Machine-learning estimates for real and hypothetical materials (not calculations):

Bi3Hf5As [P6_3/mcm], (11-22) facet | ML-r2SCAN | E_vac − E_F 3.85 eV
Al3Ni2Ba [Cmcm], (001) facet | ML-r2SCAN | E_vac − E_F 3.07 eV
Pd5Ni6In3La2N4 [Cmmm], (100) facet | ML-r2SCAN | E_vac − E_F 3.94 eV
Ce2DyHf3Ga9Rh4 [P3m1], (10-12) surface | ML-r2SCAN | E_vac − E_F 3.78 eV
NbWB [P4/mbm], (211) facet | ML-r2SCAN | E_vac − E_F 4.30 eV
CoWSi [Pnma], (011) facet | ML-r2SCAN | E_vac − E_F 4.63 eV
In24Zn3MnZr [Cmcm], (100) facet | ML-r2SCAN | E_vac − E_F 4.07 eV
ScNb5N3 [P4/mbm], (211) surface | ML-r2SCAN | E_vac − E_F 3.46 eV